Neural-network predictions:

- HfWCo2Ga2 (Pmc21): ML-r2SCAN+rVV10 energy of formation -0.23 eV per atom